Estimated by a model fitted to DFT

{"formula": "zinc-blende GaAs", "sg": "F-43m", "case": "C on As's site next to interstitial N", "xc": "estimated HSE06 hybrid DFT", "remark": "shallow levels aren't counted", "ε(−1/−2) − E_v [eV]": 1.18}
{"formula": "InGaZnO₄", "sg": "P2/m", "case": "Ta-Cr pair (Ta_Zn–Crᵢ), an ordered alloy", "xc": "surrogate HSE06 hybrid DFT", "remark": "shallow levels aren't counted", "ε(+5/+4) − E_v [eV]": 1.38}
{"formula": "theta-Al₂O₃", "case": "Ti-H pair (Ti_Al–Hᵢ)", "xc": "ML-estimated HSE06 hybrid DFT", "remark": "shallow levels aren't counted", "ε(0/−1) − E_v [eV]": 4.94}
{"formula": "2H-MoS₂", "sg": "P6₃/mmc", "case": "vacancy-Fe pair (V_S–Feᵢ)", "xc": "surrogate HSE06 hybrid DFT", "remark": "shallow levels aren't counted", "ε(+1/0) − E_v [eV]": 0.27}
{"formula": "C", "sg": "Fd3̄m", "case": "Y-Cr pair (Y_C–Crᵢ)", "xc": "estimated HSE06 hybrid DFT", "remark": "shallow levels aren't counted", "ε(+3/+2) − E_v [eV]": 0.21}
{"formula": "hafnon (HfSiO₄)", "case": "Ag-Mg pair (AgSi–MgHf)", "xc": "ML-HSE06 hybrid DFT", "remark": "shallow levels aren't counted", "ε(−4/−5) − E_v [eV]": 3.72}
{"formula": "monoclinic HfO2", "sg": "P21/c", "case": "P on O's site next to W on Hf's site", "xc": "surrogate HSE06 hybrid DFT", "remark": "shallow levels aren't counted", "ε(+1/0) − E_v [eV]": 3.37}
{"formula": "zinc-blende ZnSe", "sg": "F-43m, No. 216", "case": "pair made of an antimony dopant on a zinc site and a boron dopant on a zinc site", "xc": "ML-estimated HSE06 hybrid DFT", "remark": "shallow levels aren't counted", "ε(+1/0) − E_v [eV]": 1.61}
{"formula": "ordered Hf₀.₅Zr₀.₅O₂", "sg": "Pc", "case": "S-Ta pair (SO–TaZr), an ordered alloy", "xc": "ML-HSE06 hybrid DFT", "remark": "shallow levels aren't counted", "ε(0/−1) − E_v [eV]": 4.79}
{"formula": "rutile GeO₂", "case": "N-S pair (NO–SO)", "xc": "ML-predicted HSE06 hybrid DFT", "remark": "shallow levels aren't counted", "ε(+4/+3) − E_v [eV]": 0.28}
{"formula": "c-In₂O₃", "case": "Mo-P pair (MoIn–PIn)", "xc": "surrogate HSE06 hybrid DFT", "remark": "shallow levels aren't counted", "ε(+3/+2) − E_v [eV]": 2.03}
{"formula": "low quartz (SiO₂)", "case": "Sn-vacancy pair (SnSi–VO)", "xc": "ML-HSE06 hybrid DFT", "remark": "shallow levels aren't counted", "ε(0/−1) − E_v [eV]": 6.23}
{"formula": "rutile SnO₂", "case": "Fe-Sb pair (FeSn–SbSn)", "xc": "ML-HSE06 hybrid DFT", "remark": "shallow levels aren't counted", "ε(+2/+1) − E_v [eV]": 0.59}
{"formula": "wurtzite GaN", "case": "Sn-N pair (Sn_Ga–Nᵢ)", "xc": "ML-estimated HSE06 hybrid DFT", "remark": "shallow levels aren't counted", "ε(+1/0) − E_v [eV]": 1.79}
{"formula": "zinc-blende InP", "sg": "F4̄3m", "case": "As-vacancy pair (AsP–VIn)", "xc": "surrogate HSE06 hybrid DFT", "remark": "shallow levels aren't counted", "ε(+1/0) − E_v [eV]": 0.39}
{"formula": "4H-SiC", "case": "Ga-In pair (GaSi–InC)", "xc": "ML-HSE06 hybrid DFT", "remark": "shallow levels aren't counted", "ε(+1/0) − E_v [eV]": 0.98}